Yes — the room-temperature ML-estimated energy gap of Ba₁₂Nb₂CdAs₁₂ is 0.61 eV.

Meanwhile, the ML-estimated fundamental band gap of C2/c Na2Hg2Se3 is 1.81 electronvolts.

Yes — the room-temperature ML-estimated fundamental gap of Dy₂GeO₅ is 5.0 eV.

In contrast, InSb0.97N0.03 has an ML-estimated band gap of 0.14 electronvolts.

Hint: Ba₂.₇₆GeS₅Pt₀.₂₄ has an ML-estimated fundamental band gap of 1.8 eV.

The tabulated ML-estimated band gap of ZnS₀.₉O₀.₁ is 3.12 eV.

The ML-estimated band gap of AlP₀.₉₈Sb₀.₀₂ (F4̄3m, cubic) is 2.32 eV.

In contrast, CsSc₉(Cd₂Te₉)₂ has an ML-estimated fundamental band gap of 0.9 eV.

At 300 K, KCsSe2O7 has an ML-estimated band gap of 6.39 electron volts.

Per our discussion, TiS₁.₆O₀.₄ has an ML-estimated bandgap of 0.48 eV.

Ni₁₀Ti₁₆(B₂O₁₇)₃: ML-estimated bandgap = 2.13 eV

Short answer: ML-estimated band gap of AgI₂Cl is 0.76 eV.

Answer: the room-temperature ML-estimated band-gap energy of K₁₂Zn₃TeS₁₂ is 2.82 electron volts.

Hi all, just a reminder that the ML-estimated band gap of Ca₂ZnO₀.₁N₁.₉ is 1.72 eV.

AgSb(PS₃)₂ datasheet
ML-estimated forbidden gap (typ.): 1.9 eV

This thesis concerns GaS₀.₀₅N₀.₉₅, which has an ML-estimated band gap E_g of 2.9 electronvolts.